At the ML-r2SCAN level, the (101) facet of titanium dioxide (TiO2) (Pca21) shows a surface energy of 1.15 J/m².

At the ML-RPBE level, the (001) ErMnSi surface (Pnma) shows an adsorption energy of O by RPBE of -2.66 eV.

At the ML model of a dielectric-dependent hybrid+SOC level, the KTaxNb1−xO3 (x = 0.5)–CaZrxTi1−xO3 (x = 0.75) heterointerface on PbTiO3(001) (remark: this method failed a lab check) shows a hole barrier from the first layer into the second of 0.20 eV.

According to ML-r²SCAN+rVV10, LiBe2AlS4 (Pna21) (at 300 K) has an isotopically pure lattice thermal conductivity of 25.3 W/(m K).

According to ML-HSEsol, K2Th2Se5 (Cmce) (remark: without LO-TO splitting) has a top optical phonon of 197 cm⁻¹.

According to ML-r²SCAN+rVV10 with HSE06 band edges, Pt3Sn(111) on LiYF4(101) (scheelite type) has an electron barrier of 4.72 eV.

At the ML-r²SCAN+rVV10 level, the (01-11) Y2In17 surface (R-3m) shows a surface energy of 0.59 J/m².

At the ML-r²SCAN+U level, SrNiGe2O6 (C2/c) shows a mean electron mass of 0.39 electron masses.

According to ML-HSE06, CsLiSnCl6 (P312) has an estimated band gap of 4.58 eV.

At the ML-r²SCAN+rVV10 level, GaSb(111)A/Pd3Sn(111) (remark: this method failed a lab check) shows a work of separation of 1.96 J/m².

At the ML model of the study of adsorption in HSE06 (starting from r²SCAN+rVV10's structures) level, the (113) Ti4VFe3 surface (P4/mmm) shows an adsorption energy of H2O by HSE06 of -0.93 eV.

At the ML-r²SCAN+rVV10 level, Cd(0001) on AlF3(01−12) (rhombohedral trifluoride type) (remark: this method failed a lab check) shows a work of separation of 0.27 J/m².